# Estimates from a network trained on simulations for known or invented materials (not first-principles results)

## orthorhombic Sr3Cu6S5 [Immm]
ML-DFT-r2SCAN results
rms Fermi velocity: 3.8 ×10⁵ m/s

## tetragonal Y3Ag2Ru3Pt6Se12 [P4/mmm]
ML-DFT-r2SCAN results
rms Fermi velocity: 2.9 ×10⁵ m/s